Estimates, from a fitted model

# ML-estimated band gap energy [eV]; ML-estimated electronic dielectric constant; ML-estimated volume per atom [Å³ per atom]
SrCaGeS4: 3.3 4.74 24.5
Mg0.73Zn0.27O: 5.6 3.28 9.50
Mn3Sn0.3Si1.7Te6: 1.1 10.7 28.0
Sr2H3F (space group P-3m1): 3.4 3.53 15.22
ZrGe3Si2N2O9 (space group Pc): 5.1 3.08 13.54
YFe2SmO6: 1.9 5.3 11.57
Ga0.99SeSi0.01: 2.1 7.4 24.3
CsHoMgSe3: 2.8 4.65 30.5
Zn0.9Ga0.1P0.05Se0.95: 2.4 6.2 22.8
ScTl0.99K0.01S2: 1.5 7.6 22.9
CsRb0.02ScZn0.98F6: 8.0 2.16 15.99
Mg(AlSe2)2: 3.5 5.3 23.8
YWN3: 2.0 6.9 14.26
Eu0.9Sr0.1Nd2S4: 1.8 7.0 23.7
AgGa0.7In0.3Te2: 1.2 8.9 30.6
TiMn2O3F2: 3.0 3.83 11.66